Estimates, from a fitted model

For each compound: ML-estimated Poisson's ratio; ML-estimated thermal conductivity k [W m⁻¹ K⁻¹]; ML-estimated formation enthalpy [eV/atom]
AsLa2: 0.27 5.2 -1.2
CsLi10Ti6C4N17: 0.28 2.9 -0.9
HfO6SnSr2: 0.27 4.0 -3.2
BrEuSe: 0.27 1.4 -2.0
V0.8O0.2: 0.32 21 -0.8
CrCu2Sb2Zn: 0.30 6.3 -0.09
Ge2Na2O5: 0.27 3.8 -2.0
Yb0.9Na0.1Fe2As2: 0.29 3.3 -0.61